Machine-learning estimates, not calculations

Calculations on the Re_Zn substitutional defect in the first coordination shell of a single F interstitial in InGaZnO4 [P2/m] (an ordered alloy) with ML-HSE06 yield an energy released by the reaction Re_Zn(+3) + F_i(-1) → Re_Zn–F_i(+2) of 1.24 eV.
Calculations on Ge on Zr's site next to In on Zr's site in monoclinic ZrO2 with ML-HSE06 yield a binding energy (positive if they attract) (between neutral defects) of 0.47 eV.
With surrogate HSE06, we obtain for a complex of substitutional W on the Hf sublattice and a missing Zr atom in HfZrO4 [Pc] (an ordered alloy) a Fermi-level-dependent binding energy at mid-gap of 1.95 eV.
Calculations on As on Al's site next to Be on Al's site in α-Al2O3 [R-3c] with ML-predicted HSE06 yield a binding energy associated with As_Al(+2) + Be_Al(+1) → As_Al–Be_Al(+3) of -0.26 eV.
Calculations on the O_N-Sr_Si pair in orthorhombic Si2N2O with estimated HSE06 yield a binding energy (positive if they attract) (O_N(+1) + Sr_Si(0) → O_N–Sr_Si(+1)) of 2.02 eV.
Calculations on an extra, interstitial copper atom beside aluminum replacing a hafnium atom in monoclinic HfO2 with ML-estimated HSE06 yield a binding energy of the pair in charge state +2 of 1.5 eV.
Calculations on an extra Na atom between lattice sites immediately neighbouring the P-on-Si substitution in β-Si3N4 with ML-predicted HSE06 yield a binding energy associated with P_Si(+1) + Na_i(+1) → P_Si–Na_i(+2) of -0.65 eV.
Calculations on Zr in place of one Ga atom paired with an extra, interstitial Co atom in β-Ga2O3 [C2/m] with ML-predicted HSE06 yield a binding energy (Fermi level at the host's own trapped hole's level) of -0.91 eV.